Machine-learning estimates, not calculations

Q: What does ML-r2SCAN+rVV10 give for cubic antiperovskite K₃OI(100)/triclinic HfZrO₄(001) [baddeleyite (001)]?
A: The interfacial work of separation is 2.1 J/m2.

Task: estimate the ML-r2SCAN+rVV10 result for orthorhombic BeSiN₂(010)/tetragonal BaTe₃(100).
Answer: interfacial work of separation 0.5 J/m2

Task: estimate the ML-r2SCAN+rVV10 result for I-4 ZnIn2Se4(100) on Pbcm CaNb2O4(100).
Answer: interfacial work of separation 1.3 J/m2

Q: What does ML-r2SCAN+rVV10 give for orthorhombic WP₂(010)/orthorhombic MgGeN₂(100) (remark: this method failed a lab check: work of separation)?
A: The interfacial work of separation is 2.4 J/m2.

Task: estimate the ML-r2SCAN+rVV10 result for rhombohedral LaCuO₂(011̄2)/tetragonal InGaAs₂(001) [zincblende (100)].
Answer: interfacial work of separation 1 J/m2

Q: What does ML-r2SCAN+rVV10 give for MoC(101̄0) (tungsten carbide type) with a Be(0001) overlayer (remark: this method has passed no lab check, and failed one on pairs that react)?
A: The interfacial work of separation is 4.5 J/m2.

Q: What does ML-r2SCAN+rVV10 give for Ca(111) on LiTaO3(10−10) (lithium niobate structure) (remark: this method failed a lab check: a work of adhesion's change between two substrates)?
A: The interfacial work of separation is 1.5 J/m2.

Task: estimate the ML-r2SCAN+rVV10 result for hexagonal ZrB₂(101̄1)/tetragonal TiAlN₂(001) [rock salt (100)].
Answer: interfacial work of separation 2.9 J/m2

Q: What does ML-r2SCAN+rVV10 give for cubic LaPd₃(100)/Cu3Au-type VIr₃(110)?
A: The interfacial work of separation is 4.2 J/m2.

Q: What does ML-r2SCAN+rVV10 give for cubic Co₂MnGa(110)/tetragonal Cs₂HgO₂(110) (remark: this method failed a lab check: work of separation)?
A: The interfacial work of separation is 1.3 J/m2.

Task: estimate the ML-r2SCAN+rVV10 result for trigonal TiTe₂(0001)/hexagonal MoN(112̄0).
Answer: interfacial work of separation 1.2 J/m2

Q: What does ML-r2SCAN+rVV10 give for P63/mmc Hf(0001) on Fm-3m ScAs(100)?
A: The interfacial work of separation is 2.7 J/m2.

Q: What does ML-r2SCAN+rVV10 give for Pm-3m ScF3(110) on Fm-3m Na2O(110)?
A: The interfacial work of separation is 2.4 J/m2.

Q: What does ML-r2SCAN+rVV10 give for CaCu5-type YCo₅(112̄1)/tetragonal MnAl(001)?
A: The interfacial work of separation is 4.2 J/m2.

Q: What does ML-r2SCAN+rVV10 give for orthorhombic CaCl₂(010)/pyrite-type PtAs₂(110)?
A: The interfacial work of separation is 0.7 J/m2.

Task: estimate the ML-r2SCAN+rVV10 result for CsCl-type HoMg(110)/face-centered cubic Au(111).
Answer: interfacial work of separation 3.1 J/m2

Task: estimate the ML-r2SCAN+rVV10 result for cubic NdB₆(111)/hexagonal AlB₂(0001).
Answer: interfacial work of separation 2.4 J/m2

Q: What does ML-r2SCAN+rVV10 give for double perovskite Ca₃WO₆(001)/cubic CaF₂(110)?
A: The interfacial work of separation is 1.1 J/m2.

Q: What does ML-r2SCAN+rVV10 give for tetragonal MoSi₂(001)/monoclinic As₂Te₃(001) (remark: this method failed a lab check: work of separation)?
A: The interfacial work of separation is 1.2 J/m2.

Task: estimate the ML-r2SCAN+rVV10 result for Pm-3m YAg(111) on Fm-3m Cu(100).
Answer: interfacial work of separation 2.7 J/m2

Q: What does ML-r2SCAN+rVV10 give for face-centered cubic Pt(100)/trigonal SrMg₂Sb₂(0001) (remark: this method failed a lab check: work of separation)?
A: The interfacial work of separation is 2.9 J/m2.

Task: estimate the ML-r2SCAN+rVV10 result for NbSi₂(0001) (C40 type) with a Be(0001) overlayer (remark: this method has passed no lab check, and failed one on pairs that react).
Answer: interfacial work of separation 3 J/m2

Q: What does ML-r2SCAN+rVV10 give for hexagonal CdSe(101̄0)/orthorhombic SrCaGe(001)?
A: The interfacial work of separation is 1.1 J/m2.

Q: What does ML-r2SCAN+rVV10 give for rhombohedral B₁₃C₂(011̄2)/hexagonal K₃P(101̄0) (remark: this method failed a lab check: work of separation)?
A: The interfacial work of separation is 0.9 J/m2.

Task: estimate the ML-r2SCAN+rVV10 result for orthorhombic BaAg₂(112)/hexagonal HfB₂(101̄1).
Answer: interfacial work of separation 2 J/m2

Q: What does ML-r2SCAN+rVV10 give for hexagonal MoC(101̄0)/rutile-type IrO₂(110)?
A: The interfacial work of separation is 2.7 J/m2.

Q: What does ML-r2SCAN+rVV10 give for CaCu5-type ThIr₅(0001)/hexagonal K₃Sb(0001) (remark: this method failed a lab check: work of separation)?
A: The interfacial work of separation is 1.6 J/m2.

Task: estimate the ML-r2SCAN+rVV10 result for Pm-3m PrMg(100) on Fm-3m AgBr(100) (remark: this method failed a lab check: work of separation).
Answer: interfacial work of separation 2 J/m2

Q: What does ML-r2SCAN+rVV10 give for hexagonal C(0001)/anti-ThCr2Si2-type La₂BiO₂(101)?
A: The interfacial work of separation is 0.4 J/m2.

Task: estimate the ML-r2SCAN+rVV10 result for cubic V₃Si(100)/α-W(100).
Answer: interfacial work of separation 6.1 J/m2

Task: estimate the ML-r2SCAN+rVV10 result for orthorhombic YGe(010)/cubic TiN(100).
Answer: interfacial work of separation 1.4 J/m2

Task: estimate the ML-r2SCAN+rVV10 result for I-42d CuBSe2(110) on Imm2 SrSi6N8(100).
Answer: interfacial work of separation 0.7 J/m2